Estimates, from a fitted model

# ML-estimated static permittivity; ML-estimated heat of formation [eV/atom]
LiTi<sub>2</sub>BiO<sub>6</sub>: 78, -2.65
Ba<sub>2</sub>PrSbTe<sub>6</sub>: 26.4, -1.28
Cs8Nb6O19: 11.5, -2.65
Sr1.87Ca0.13TiO4: 46.9, -3.39
V<sub>2</sub>S<sub>5</sub> (vanadium pentasulfide): 10.3, -0.83
K<sub>3</sub>AlO<sub>3</sub>: 8.4, -2.32
BaCo<sub>2</sub>O<sub>7</sub>Tb<sub>2</sub>: 17.5, -2.70
Zn2Se3O8: 10.7, -1.21
Sr<sub>2</sub>MgPb<sub>2</sub>O<sub>7</sub> (P-42<sub>1</sub>m): 17.7, -2.11
La<sub>6</sub>Ni<sub>2</sub>Mo<sub>3</sub>P<sub>2</sub>O<sub>22</sub>: 15.9, -2.95
Zn<sub>2</sub>Ge: 21.8, -0.04
Ca<sub>5</sub>Ta<sub>3.6</sub>Nb<sub>0.4</sub>O<sub>15</sub> (P-3m1): 34.1, -3.30
BaTe<sub>2</sub>O<sub>5</sub>: 16.6, -1.79
Na<sub>5</sub>MoNO<sub>4</sub>: 8.3, -1.62
Li11La12Ga3O28: 27.0, -3.06
Sr<sub>0.95</sub>Ca<sub>0.05</sub>CO<sub>3</sub>: 8.3, -2.55